ML estimates (not first-principles results).

Calculations on the TiAl2(100) surface (Cmcm) with ML-r2SCAN meta-GGA yield an E_vac − EF of 4.3 eV.
With ML-r2SCAN meta-GGA, we obtain for the La2NiAg2(118) surface (I4/mmm) an E_vac − EF of 2.9 eV.
With ML-HSE06 with spin-orbit coupling where it matters, we obtain for Li2ZnSiO4 (I-4) a conduction-band effective mass of 0.5 m_e.
Calculations on HfTa3Mn34 (R3m) with ML-DFT (PBEsol) yield a bulk modulus of 257 GPa.
Calculations on the Ti9Nb5Re6(10-11) surface (P63/mmc) with ML-r2SCAN meta-GGA yield an E_vac − EF of 3.9 eV.
With ML-r2SCAN+rVV10, we obtain for I41/amd Sn(100)/R-3m Al4C3(0001) (remark: this method failed a lab check) a separation work of 0.6 J m⁻².
Calculations on Pd vacancy in SiNi2Pd2O8 (Pc) with ML-r2SCAN with HSE06 band edges (remark: further charges may be stable) yield a charge-state transition level (+/0) referenced to the VBM of 0.7 eV.
With ML-HSE06 hybrid DFT, we obtain for non-crystalline Si0.65Al0.27Y0.08O1.28N0.36 (remark: a learned potential made the glass) a predicted bandgap with tail states of 4.7 eV.
Calculations on RhSbTe (P213) (at T = 300 K) with ML-r2SCAN+rVV10 yield a lattice contribution to thermal conductivity in the isotopically pure limit of 17 W m-1 K-1.
Calculations on ZnAlAsS (I212121) (temperature: 300) with ML-r2SCAN meta-GGA yield a Tr(κL)/3 of the isotopically pure material at 300 K (BTE, r2SCAN functional) of 14 W m-1 K-1.
Calculations on B20-type MnGe with ML-r2SCAN, quasi-harmonic to first order yield a mean linear thermal expansion coefficient at 300 K from r2SCAN of 27 ppm/°C.
With ML-r2SCAN meta-GGA, we obtain for Lu4Zr3PbO13 (P-1) (remark: without LO-TO splitting) a highest optical phonon frequency at Γ of 729 cm-1.